Estimates, from a fitted model

For each compound: ML-estimated thermal expansion coefficient α [10⁻⁶ K⁻¹]; ML-estimated bulk modulus B [GPa]
ordered Al0.5Ga0.5Fe | 15 155
Ni5IrPt2 | 11 230
Ho0.95Gd0.05PO4 | 5.9 152
Ga3Fe21Mn | 12 137
LaIn5O9 | 10 167
Ca3Yb4O9 | 9 125
Ti3Fe2Cu3O12 | 9 151
LaCr0.6Mg0.4O3 (Pnma, No. 62) | 10 152
Li3FeB2O6 | 11 82
Ta3Ge | 6.5 200
La0.1Sr0.9Si2 | 13 55
NaTaS2 | 12 90
Y3PO7 | 9 148
Mo2ZrInC2 | 8 186
SrAl2(GeO4)2 | 5.3 79
Mo0.19V0.81 | 8 181